Neural-network predictions for possibly hypothetical materials.

With ML-r2SCAN+rVV10, we obtain for C1 N1 Ni4 O4 (P63/mmc) a lowest of the three principal unscreened plasma energies of 0.86 eV.

Calculations on Au3 Rh2 Zr3 (P-62m) with ML-r2SCAN yield a lowest of the three principal unscreened plasma energies of 2.99 eV.

With ML-r2SCAN, we obtain for Ag1 Pd2 Zn9 (P4/mmm) a lowest of the three principal unscreened plasma energies of 7.91 eV.

Calculations on Ag1 Hf1 Ho3 Mg1 Pt9 Y1 (Pmmm) with ML-r2SCAN yield a lowest of the three principal unscreened plasma energies of 3.13 eV.

Calculations on Sc5Pd4Ni (P4/mmm) with ML-r2SCAN yield a lowest of the three principal unscreened plasma energies of 5.85 eV.

With ML-r2SCAN, we obtain for Ga6 In9 La10 Mg10 (P3m1) a lowest of the three principal unscreened plasma energies of 1.19 eV.

Calculations on Ag2 La3 Rh7 (R-3m) with ML-r2SCAN yield a lowest of the three principal unscreened plasma energies of 2.26 eV.

With ML-r2SCAN, we obtain for Fe8 Ge1 Ir11 Ti2 (Ama2) a lowest of the three principal unscreened plasma energies of 2.10 eV.

With ML-r2SCAN, we obtain for Ag2 Ge4 In6 Pt2 Sr11 (I-4m2) a lowest of the three principal unscreened plasma energies of 0.93 eV.

With ML-r2SCAN, we obtain for Ag1 Mg4 Sr1 (P-62m) a lowest of the three principal unscreened plasma energies of 4.09 eV.

Calculations on Au3 Ru2 Zr3 (P-62m) with ML-r2SCAN yield a lowest of the three principal unscreened plasma energies of 3.09 eV.

With ML-r2SCAN, we obtain for Y2CuZnC (P4/mmm) a lowest of the three principal unscreened plasma energies of 3.87 eV.

With ML-r2SCAN, we obtain for Al2 Ni2 Si1 (Pmmn) a lowest of the three principal unscreened plasma energies of 4.46 eV.

With ML-r2SCAN, we obtain for Ag2 Ga2 O1 (I4/mmm) a lowest of the three principal unscreened plasma energies of 3.28 eV.

Calculations on Ag6AuSi (P-6m2) with ML-r2SCAN yield a lowest of the three principal unscreened plasma energies of 5.16 eV.

With ML-r2SCAN, we obtain for Al1 Ca1 Mg4 (P4mm) a lowest of the three principal unscreened plasma energies of 4.63 eV.